Values estimated by a neural network for materials that may not exist.

Calculations on the (010) surface of Ho2CrS4 [Pca21] with ML-r²SCAN yield a WF of 4.56 eV. With ML-HSE06 + SOC, we obtain for In0.625Al0.1875Ga0.1875As/In0.375Al0.1875Ga0.4375Sb on InP(001) (remark: this method failed a lab check) a CBM of the second layer relative to the first layer of 0.62 eV.